# Values estimated by a neural network for materials that may not exist

formula & space group & system & theory & remark & acceptor ionization energy (1-/0) [eV] \\
\hline
AgGe$_{2}$Mn$_{2}$S$_{11}$Sc$_{2}$Y & P312 & N-on-S substitution (N$_{S}$) & ML-r²SCAN+rVV10 with HSE06 band edges & further charges may be stable & 0.5 \\
N$_{3}$TaZn$_{2}$ & Cmc2$_{1}$ & Pt-on-Zn substitution (Pt$_{Zn}$) & ML-r²SCAN with HSE06 band edges & further charges may be stable & 2.0 \\
GeO$_{6}$Se$_{2}$ & Pa$\bar{3}$ & N-on-O substitution (N$_{O}$) & ML-r²SCAN with HSE06 band edges & further charges may be stable & 2.6 \\
VLiRb2S4 & Fddd, no. 70 & Cr substitutional on Rb & ML-r²SCAN with HSE06 band edges & further charges may be stable & 2.6 \\
GaIn$_{3}$O$_{6}$ & Ia$\bar{3}$ & N-on-O substitution (N$_{O}$) & ML-r²SCAN with HSE06 band edges & further charges may be stable & 1.9 \\
magnesium germanide & Fm$\bar{3}$m & Si-on-Ge substitution (Si$_{Ge}$) & ML-hybrid DFT (HSE06) & further charges may be stable & 0.9 \\
Ba2Mg(BO3)2 & R-3m & Si on B's site & ML-hybrid DFT (HSE06) & further charges may be stable & 3.6 \\
Mg4Se3S & Pmn21 & N on S's site & ML-hybrid DFT (HSE06) & further charges may be stable & 0.9 \\
C$_{18}$H$_{16}$N$_{6}$ & P2$_{1}$/c & Si-on-N substitution (Si$_{N}$) & ML-r²SCAN with HSE06 band edges & further charges may be stable & 2.3 \\
MoO3 & P21/m & N on O's site & ML-hybrid DFT (HSE06) & further charges may be stable & 2.0 \\
B$_{2}$Ba$_{2}$CaO$_{6}$ & C2/m & N-on-O substitution (N$_{O}$) & ML-DD-RSH-CAM & further charges may be stable & 4.4 \\
AsBa$_{2}$O$_{6}$Y & Fm$\bar{3}$m & Mg-on-Y substitution (Mg$_{Y}$) & ML-r²SCAN with HSE06 band edges & further charges may be stable & 0.8 \\
orthorhombic silver aluminate & - & La-on-Al substitution (La$_{Al}$) & ML-hybrid DFT (HSE06) & further charges may be stable & 2.8 \\
PdSeO4 & C2/c & interstitial H & ML-r²SCAN with HSE06 band edges & further charges may be stable & 1.7 \\
tellurium & R$\bar{3}$ & N on a lattice site (N$_{Te}$) & ML-hybrid DFT (HSE06) & further charges may be stable & 0.0 \\
GeSiS4 & I-4 & Sb on Ge's site & ML-DD-RSH-CAM & further charges may be stable & 2.6 \\